Estimated by a model fitted to DFT

Q: What does estimated HSE06 give for the arsenic–boron complex (As_C–B_Si) in 4H-SiC?
A: The E_bind for Fermi energy at mid-gap (> 0 is attractive) is 1.58 eV.

Q: What does estimated HSE06 give for the carbon–selenium complex (C_O–Se_O) in polar orthorhombic HfO₂ (space group Pca2₁)?
A: The E_bind for C_O′′ + Se_O′′ -> (C_O–Se_O)′′′′ (> 0 is attractive) is 0.07 eV.

Task: estimate the ML-estimated HSE06 result for the tin–vacancy complex (Sn_Al–V_Al) in corundum (Al₂O₃).
Answer: E_bind for Fermi energy at the conduction band edge (> 0 is attractive) -0.5 eV

Q: What does ML-HSE06 give for the bromine–magnesium complex (Br_O–Mg_Si) in low quartz (SiO₂)?
A: The E_bind for neutral pair from neutral constituents (> 0 is attractive) is 6.61 eV.

Task: estimate the surrogate HSE06 result for the yttrium–fluorine complex (Y_B–Fᵢ) in cubic BN.
Answer: E_bind for Fermi energy at the conduction band edge (> 0 is attractive) 1.14 eV

Task: estimate the estimated HSE06 result for the carbon–magnesium complex (C_Zr–Mg_Zr) in baddeleyite (ZrO₂).
Answer: E_bind for neutral pair from neutral constituents (> 0 is attractive) 1.3 eV

Q: What does ML-estimated HSE06 give for the vacancy–sodium complex (V_Zn–Naᵢ) in InGaZnO₄ (space group P2/m) (ordered alloy structure)?
A: The E_bind for Fermi energy at the valence band edge (> 0 is attractive) is 0.39 eV.

Task: estimate the ML-estimated HSE06 result for the silicon–iron complex (Si_C–Feᵢ) in C (space group Fd-3m).
Answer: E_bind for Fermi energy at mid-gap (> 0 is attractive) 0.13 eV